A fitted model's guesses for materials that may not exist

According to ML-r2SCAN, amorphous Si0.79Ge0.21O2 (remark: a learned potential made the glass) has an ε(0) of 4.12.
At the ML-r2SCAN level, trigonal MnAlIn12FeAg3 (#156) shows a predicted energy band gap of 0.00 eV.
According to ML-r2SCAN, tetragonal calcium nickel rhodium boride (CaNiRh2B) (#123) has an incompressibility of 159 GPa.
According to ML-r2SCAN+rVV10, the PdCu3 (100)/rhombohedral LaAlO3 (10-14) interface (remark: this method failed a lab check) has an ideal work of separation of 1.36 J/m².
According to ML-r2SCAN+rVV10, the (01-12) surface of RbY2AsTe2 (P-3m1) has an E_surf of 0.52 J/m².
At the ML-r2SCAN level, the (11-21) surface of ZrPtAl (P-62m) shows a ΔE_F* (r2SCAN) of -2.45 eV.
According to ML-r2SCAN and r2SCAN+rVV10, triclinic NaBr·2H2O (#2) has a static relative permittivity of 4.70.
According to ML-r2SCAN, monoclinic Bi2O2F3(110) surface (#15) (from the bulk band edges) has an IP of 6.13 eV.